Q: What does ML-r²SCAN give for the vanadium nickel boride V$_{2}$Ni$_{21}$B$_{6}$ in P$\bar{1}$, #2?
A: The plasma frequency is 2.4 eV.

Task: estimate the ML-r²SCAN result for intermetallic Zr$_{2}$MoRh in Fm$\bar{3}$m, #225.
Answer: plasma frequency 5.5 eV

Task: estimate the ML-r²SCAN result for the hafnium titanium silicide Hf$_{3}$Ti$_{2}$Si$_{3}$ in P6$_{3}$/mcm, #193.
Answer: plasma frequency 2.6 eV

Task: estimate the ML-r²SCAN result for Ca$_{5}$Hf$_{3}$MgAl$_{15}$Cu$_{7}$ in C2/m, #12.
Answer: plasma frequency 3.1 eV

Q: What does ML-r²SCAN give for the vanadium copper telluride V$_{3}$Cu$_{3}$Te in Fd$\bar{3}$m, #227?
A: The plasma frequency is 1.5 eV.

Q: What does ML-r²SCAN give for intermetallic ReIr$_{3}$Zr$_{12}$ in P4/mmm, #123?
A: The plasma frequency is 3.6 eV.

Q: What does ML-r²SCAN give for LuTi3AlNi3Pt4 in R-3m?
A: The plasma frequency is 2.3 eV.

Q: What does ML-r²SCAN give for Sn$_{3}$AsN in P4$_{1}$2$_{1}$2, #92?
A: The plasma frequency is 1.4 eV.

Task: estimate the ML-r²SCAN result for intermetallic ScNiRhIr in Pmmm, #47.
Answer: plasma frequency 5.6 eV

Q: What does ML-r²SCAN give for Ba6Au5As in Immm?
A: The plasma frequency is 2.8 eV.

Task: estimate the ML-r²SCAN result for intermetallic DyCa$_{2}$ in P6$_{3}$/mmc, #194.
Answer: plasma frequency 1.9 eV

Q: What does ML-r²SCAN give for intermetallic Rh$_{7}$Pt$_{5}$ in C2/m, #12?
A: The plasma frequency is 6.8 eV.

Q: What does ML-r²SCAN give for intermetallic Hf$_{5}$NbIn$_{2}$ in I4/mmm, #139?
A: The plasma frequency is 3.4 eV.

Q: What does ML-r²SCAN give for MgMn2MoPt6Au2 in I-4m2?
A: The plasma frequency is 3.1 eV.

Task: estimate the ML-r²SCAN result for LaScCu10SiB in Amm2.
Answer: plasma frequency 3.7 eV

Task: estimate the ML-r²SCAN result for intermetallic EuPdZn in Pnma, #62.
Answer: plasma frequency 3.4 eV

Task: estimate the ML-r²SCAN result for Zr2IrP in P21/m.
Answer: plasma frequency 3.5 eV

Q: What does ML-r²SCAN give for TiNiZnIn in F-43m?
A: The plasma frequency is 4.1 eV.

Task: estimate the ML-r²SCAN result for Ca$_{12}$InGe$_{2}$P$_{2}$S$_{3}$N$_{4}$ in P$\bar{6}$m2, #187.
Answer: plasma frequency 2.2 eV

Task: estimate the ML-r²SCAN result for the titanium cobalt indium carbide TiCoInC in I4$_{1}$/amd, #141.
Answer: plasma frequency 2.5 eV

Q: What does ML-r²SCAN give for Ca6Ti3Ta5N14 in P2/m?
A: The plasma frequency is 3.6 eV.

Q: What does ML-r²SCAN give for intermetallic Ca$_{3}$Sc$_{7}$Ag$_{2}$ in C2/m, #12?
A: The plasma frequency is 1.5 eV.

Q: What does ML-r²SCAN give for Sr2Pt3Cu in R3?
A: The plasma frequency is 3.1 eV.

Task: estimate the ML-r²SCAN result for VCr15Si2NiW in Cmmm.
Answer: plasma frequency 2.0 eV